According to ML-DFT (r2SCAN), GaHF2 (space group C2/c) has a formation energy from the elements of -1.89 eV per atom.

At the ML-r2SCAN+rVV10 level, Ba2AsI (space group R-3m) shows a formation energy from the elements of -1.77 eV per atom.

At the ML-DFT (r2SCAN) level, VWNi6 (space group R-3m) shows a formation energy from the elements of -0.09 eV per atom.

At the ML-DFT (r2SCAN) level, Zr6RhGe2 (space group P-62m) shows a formation energy from the elements of -0.68 eV per atom.